Pt3Sn(111)–monolayer α-In2Se3 (tetrahedral In down) interface | ML-r2SCAN+rVV10 with HSE06 band edges (remark: this method failed a lab check) | E_c − E_F at the interface: 0.74 eV
Ga3YS6 [R-3, #148] | ML-hybrid DFT (HSE06) | estimated E_g: 2.25 eV
TaS3(10-2) grown on YScO3(001) | ML-r2SCAN+rVV10 (remark: this method failed a lab check) | work of separation: 0.56 J/m^2
La6Al4O15 [R3, #146] | ML-DFT (r2SCAN) | isotropic average of the lattice thermal conductivity tensor at room temperature without isotopic disorder (phonon Boltzmann equation, r2SCAN meta-GGA): 1.68 W m-1 K-1
LaPSe (001) surface [Pnma, #62] | ML-RPBE | OOH adsorption energy using the revised PBE functional of Hammer, Hansen and Nørskov: 3.65 eV
Au2(Se2O5)(SeO3)2 [C2/c], interstitial H | ML-hybrid DFT (HSE06) (remark: further charges may be stable) | ε(+1/0) − E_v: 2.15 eV
Cd3BiB3O9 [R-3, #148] | ML-DFT (r2SCAN) | bulk modulus B_0: 119 GPa
Ni0.65W0.1Si0.25 amorphous alloy | ML-DFT (r2SCAN) (remark: a learned potential made the glass) | energy of formation: -0.25 eV/atom
AlP(001)/NiAl interface | ML-DFT (r2SCAN) | interfacial energy: 1.38 J/m^2
ZnSrI4 [C2/c, #15] | ML-DFT (r2SCAN) | bulk modulus B_0: 12.7 GPa
BeTe(110) grown on InTaO4(110) | ML-r2SCAN+rVV10 (remark: this method failed a lab check) | work of separation: 1.24 J/m^2
TlCu3Se2 [C2/m], neutral Se vacancy, Se-rich | ML-r2SCAN+rVV10 | ΔE_f: 2.13 eV
GaN–amorphous Sr0.6Ti0.4O1.4 interface | ML-r2SCAN with hybrid band edges (remark: a learned potential made the glass; this method failed a lab check) | conduction band offset (Sr0.6Ti0.4O1.4 relative to GaN): 1.79 eV
HfN(100)–monolayer α-In2Se3 (tetrahedral In down) interface | ML-r2SCAN+rVV10 with HSE06 band edges (remark: this method failed a lab check) | E_c − E_F at the interface: 0.02 eV
amorphous Ge27Ta26Sb4Te18Se25 | ML-r2SCAN+D3 (remark: a learned potential made the glass) | ΔE_f: -0.57 eV/atom
W, Zn as a dilute alloying solute | ML-DFT (r2SCAN) | heat of solution with respect to the pure elemental solute: 1.23 eV
VYO4 [C2/m, #12], Y–V antisite pair, charge: 0 | ML-DFT (r2SCAN) | formation energy of a close antisite pair: 4.11 eV
HfAg4Te4 [I-42m, #121] | ML-DFT (r2SCAN) | shear modulus G: 12.9 GPa
Mn2Ca3SrSe8 [P4mm, #99] | ML-r2SCAN+U (remark: without LO-TO splitting) | highest Γ-point phonon frequency: 278 cm-1
C5H9CdClN2S3 [P-1, #2] | ML-r2SCAN+rVV10 | bulk modulus B_0: 15.0 GPa
Pt3Sn(111)/Al-terminated Ti3AlC2(0001) | ML-r2SCAN+rVV10 (remark: this method failed a lab check) | work of separation: 3.66 J/m^2
LiGaP2S6 [P-31c] | ML-r2SCAN+rVV10, quasi-harmonic to first order | direction-averaged linear expansion coefficient α_L(300 K) computed with the r2SCAN functional: 16.6 ppm/K
SrMg6Ag4 [P-6m2], (20-21) surface | ML-RPBE | adsorption energy of atomic hydrogen at the GGA-RPBE level: -0.27 eV
CoTiGe [Pnma, #62] | ML-DFT (PBEsol) | bulk modulus B_0: 185 GPa